Estimates for ideal, clean interfaces

{"formula": "Im-3m Nb(110) on Pm-3m NbIr3(110)", "xc": "ML-estimated r²SCAN+rVV10", "ideal work of separation [J m-2]": 5.7}
{"formula": "ZrSi(001)/Bi2Ru2O7(110)", "xc": "ML-estimated r²SCAN+rVV10", "ideal work of separation [J m-2]": 3.8}
{"formula": "Xe(100)/ZnSb2O6(100)", "xc": "ML-estimated r²SCAN+rVV10", "ideal work of separation [J m-2]": 0.2}
{"formula": "DyH2(111)/AcOBr(001)", "xc": "ML-estimated r²SCAN+rVV10", "remark": "this method failed a lab check: work of separation", "ideal work of separation [J m-2]": 0.4}
{"formula": "CuS(0001)/AlPO4(0001)", "xc": "ML-estimated r²SCAN+rVV10", "remark": "this method failed a lab check: work of separation", "ideal work of separation [J m-2]": 0.7}
{"formula": "CuAu3(100)/monoclinic ZrO2(111)", "xc": "ML-estimated r²SCAN+rVV10", "remark": "this method failed a lab check: work of separation", "ideal work of separation [J m-2]": 1.1}
{"formula": "P-3m1 Ta2C(01-11) on Fm-3m TbAs(100)", "xc": "ML-estimated r²SCAN+rVV10", "ideal work of separation [J m-2]": 2.1}
{"formula": "NiSi2(111)/hexagonal Si3N4(0001)", "xc": "ML-estimated r²SCAN+rVV10", "remark": "this method failed a lab check: work of separation", "ideal work of separation [J m-2]": 2.4}
{"formula": "CaCN2(01-12)/CaZn2As2(0001)", "xc": "ML-estimated r²SCAN+rVV10", "ideal work of separation [J m-2]": 0.7}
{"formula": "Pd(111)/RuIn3(001)", "xc": "ML-estimated r²SCAN+rVV10", "remark": "this method failed a lab check: work of separation", "ideal work of separation [J m-2]": 2.9}
{"formula": "NbTe4(110)/LiPd(10-10)", "xc": "ML-estimated r²SCAN+rVV10", "ideal work of separation [J m-2]": 1.6}
{"formula": "fcc Co(111)/CoGa3(100)", "xc": "ML-estimated r²SCAN+rVV10", "ideal work of separation [J m-2]": 3.1}